Source of all values: a machine-learned model estimating the named method's output, not calculations or measurements. Some random noise has been added.

Evaluating the interfacial segregation energy (energy at the preferred interface site, taking the semiconductor interior as zero) for interstitial gold at the Si(100) face beneath a layer of NiGe (remark: an idealized interface) with surrogate r2SCAN gives -2.3 eV.
Surrogate r2SCAN predicts the segregation energy (final minus initial energy as the dopant leaves the semiconductor interior for the best interface site) for the LaSi₂/SiGe(100) heterointerface hosting the B_Si substitutional defect (remark: an idealized interface) to be -0.7 eV.
Checked the surrogate r2SCAN segregation energy (negative when the best interface site is more stable than a site inside the semiconductor) for a single zinc interstitial in the interfacial region of Nb₃Ge/Si(111) (remark: an idealized interface) and got -2.4 eV.
Surrogate r2SCAN predicts the segregation energy (energy change on moving the dopant from inside the semiconductor to its most stable interface site) for the As_Si substitutional defect at the boundary between Si(100) and a film of TiO₂ (remark: an idealized interface; a learned potential made the glass) to be -0.82 eV.
[surrogate r2SCAN] The segregation energy per dopant atom for interstitial chlorine at the ScNiGa₂/Si(100) interface (remark: an idealized interface) is -4.40 eV.
Applied to a substitutional tin atom at the interface between Nb and SiGe(100) (remark: an idealized interface), surrogate r2SCAN gives the segregation energy as -0.3 eV.
Property: best-site segregation energy (interface minus semiconductor interior); system: sulfur substituting for Ge at the interface between La and Ge(110) (remark: an idealized interface); surrogate r2SCAN value: -4.2 eV.
As for the Cl_i defect at the interface that Ge(100) forms with LaRu₂ (remark: an idealized interface), the segregation energy (energy change on moving the dopant from inside the semiconductor to its most stable interface site) with surrogate r2SCAN comes out at -4.9 eV.
For the energy of segregation (dopant at the optimal interface site minus dopant in the semiconductor) for one indium atom in place of a host Si atom placed at the CuSe₂ (relaxed from COD 4105298)-on-Si(100) interface (remark: an idealized interface), the surrogate r2SCAN value is -1.56 eV.
With the surrogate r2SCAN functional, the energy of segregation (dopant at the optimal interface site minus dopant in the semiconductor) for the tantalum interstitial at the interface of PdGe (MnP type) on Ge(111) (remark: an idealized interface) works out to -2.6 eV.
